Estimated by a model fitted to DFT

Calculations on a nearest-neighbor P_O–Ba_Hf pair in monoclinic HfO₂ (P2₁/c) with ML-estimated HSE06 hybrid DFT yield a binding energy Eb (energy released on pairing) for (Ba_Hf-P_O)⁻³ from Ba_Hf⁻² + P_O⁻¹ of -0.21 eV.